README: all listed values are machine-learned estimates of what the stated method would give and should not be cited as calculations or measurements. Some random noise has been added.

The entry for a defect pair in bixbyite In2O3 with a single N interstitial next to P substituting for O records the ML-predicted HSE06 pair binding energy (neutral charge states, negative if unbound) as 3.0 eV.
Turning to one Fe atom in an interstitial position immediately neighbouring Ba on the Be sublattice in BeO, the ML-predicted HSE06 pair dissociation energy (energy needed to split the neutral pair into isolated neutral defects) amounts to about 0.44 eV.
With ML-predicted HSE06, the binding energy (cost of moving the two defects far apart, all species neutral) for substitutional C on the S site next to one Ni atom adsorbed on the sheet in monolayer MoS2 is 2.66 eV.
In this work, the neutral complex binding energy for the nearest-neighbour configuration of a single Mg atom replacing Ti and one Cr atom in place of a host Ti atom in rutile TiO2 at the ML-predicted HSE06 level is about 1.3 eV.
The ML-predicted HSE06 number for the pairing energy (isolated neutral defects minus neutral pair, positive if bound) of the first-neighbour pair formed by H at a site normally held by Se and Be substituting for W in bulk 2H-WSe2 is about 1.5 eV.
Checked the ML-predicted HSE06 pair stabilization energy (energy saved by combining two neutral defects into a neutral complex) for monolayer WSe2 with Zr on the W sublattice sitting right next to an adsorbed Ag atom and got about 2.0 eV.
